Estimated by a model fitted to DFT

Compound  Symmetry  Case  Functional  Remark  Result
4H-SiC  P63mc  complex of In in place of one C atom and a Sc atom occupying a Si site  ML-predicted HSE06  -  energy lowering upon pairing, In_C(+1) + Sc_Si(0) → In_C–Sc_Si(+1) 1.66 eV
zinc-blende GaAs  F-43m  complex of Cl at an As site and an extra, interstitial O atom  estimated HSE06  -  binding energy evaluated at mid-gap 0.36 eV
wurtzite AlN  -  complex of an As_N substitution and arsenic replacing a nitrogen atom  estimated HSE06  -  association energy for As_N(+1) + As_N(+2) → As_N–As_N(+3) 0.98 eV
alpha-quartz SiO2  P3221  Nb_Si-Fe_i pair  ML-estimated HSE06  shallow levels aren't counted  charge transition level (+3/+2) below the conduction band minimum 6.97 eV